Estimates for ideal, clean interfaces

P4/mbm Hf3Ge2(110) on Pm-3m HoHg(110) / surrogate r²SCAN+rVV10 / work of separation per unit area: 2.9 J m-2